Surrogate-model predictions

crystal; method; remark; result
tetragonal NbAs(101) on top of cubic CdF₂(111); ML-predicted r2SCAN+rVV10; this method failed a lab check: work of separation; separation work 1.32 J/m2
Cmcm ScGe(010) on F-43m CdTe(110); ML-predicted r2SCAN+rVV10; this method failed a lab check: work of separation; separation work 0.82 J/m2
monoclinic Cu₂SnS₃(010) on top of rhombohedral LaAlO₃(101̄4); ML-predicted r2SCAN+rVV10; -; separation work 1.07 J/m2
K(110) on LiF(001) (rock salt structure); ML-predicted r2SCAN+rVV10; this method failed a lab check: a work of adhesion's change between two substrates; ideal work of separation (W_sep) 0.23 J/m2
Fm-3m HfB12(111) on Cmcm ZrGe2(010); ML-predicted r2SCAN+rVV10; -; separation work 4.08 J/m2
CsCl-type YbIn(110) on top of monoclinic Ta₆S(101̄); ML-predicted r2SCAN+rVV10; -; separation work 2.48 J/m2
B2 TiTc(100) on top of hexagonal ZnO(101̄0); ML-predicted r2SCAN+rVV10; this method failed a lab check: work of separation; separation work 2.55 J/m2
Ce(001) on YAlO3(100) (orthorhombic perovskite structure); ML-predicted r2SCAN+rVV10; this method failed a lab check: a work of adhesion's change between two substrates; ideal work of separation (W_sep) 1.62 J/m2
orthorhombic Ta₃N₅(001) on top of cubic LaAlO₃(110); ML-predicted r2SCAN+rVV10; -; separation work 1.81 J/m2
hexagonal ScAl₃C₃(0001) on top of cubic ZnGa₂O₄(111); ML-predicted r2SCAN+rVV10; -; separation work 4.24 J/m2
F-43m BP(111)A on P63/mmc MoS2(0001); ML-predicted r2SCAN+rVV10; -; separation work 1.06 J/m2
I41/amd YSi2(103) on Immm RbO(011); ML-predicted r2SCAN+rVV10; this method failed a lab check: work of separation; separation work 0.37 J/m2
cubic LaB₆(111) on top of tetragonal Sn(101); ML-predicted r2SCAN+rVV10; -; separation work 0.99 J/m2
P42/mnm TaO2(100) on R-3m BaTiF6(01-12); ML-predicted r2SCAN+rVV10; this method failed a lab check: work of separation; separation work 1.05 J/m2
cubic LuMg(100) on top of cubic NaBr(100); ML-predicted r2SCAN+rVV10; this method failed a lab check: work of separation; separation work 0.44 J/m2
A15 Nb₃Te(111) on top of trigonal CaMg₂As₂(0001); ML-predicted r2SCAN+rVV10; this method failed a lab check: work of separation; separation work 2.25 J/m2
hcp Os(0001) on top of tetragonal TiAl(110); ML-predicted r2SCAN+rVV10; -; separation work 4.76 J/m2
I4/mcm Ta2Si(101) on Fm-3m NaBr(100); ML-predicted r2SCAN+rVV10; this method failed a lab check: work of separation; separation work 0.65 J/m2
fcc Ag(110) on top of rhombohedral Pd₂₀Te₇(011̄2); ML-predicted r2SCAN+rVV10; -; separation work 2.07 J/m2
Fddd TiSi2(010) on Pm-3m LiTl(111); ML-predicted r2SCAN+rVV10; -; separation work 1.89 J/m2
zinc-blende ZnTe(110) on top of hexagonal NaO(101̄0); ML-predicted r2SCAN+rVV10; -; separation work 1.08 J/m2
cubic Ba₂MgWO₆(111) on top of hexagonal InGaO₃(0001); ML-predicted r2SCAN+rVV10; -; separation work 1.06 J/m2
orthorhombic Pt₂Ge₃(100) on top of trigonal TiTe₂(0001); ML-predicted r2SCAN+rVV10; -; separation work 1.06 J/m2
413 MAX phase AlTi₄N₃(0001) on top of orthorhombic PtSi(011); ML-predicted r2SCAN+rVV10; -; separation work 4.09 J/m2